Within ML-r2SCAN, Y4NiS7 [C2/m] is found to have a K0 of 71 GPa.